Estimates for ideal, clean interfaces

ML-predicted r2SCAN+rVV10 gives P-3m1 magnesium iodide (0001) on top of Fm-3m rubidium hexachloroplumbate (111) a work of separation of 0.21 J/m².
ML-predicted r2SCAN+rVV10 predicts that P4/mmm TaRu(101) on top of P3121 germanium dioxide (10-11) (remark: this method failed a lab check: work of separation) has a work of separation of 2.79 J/m².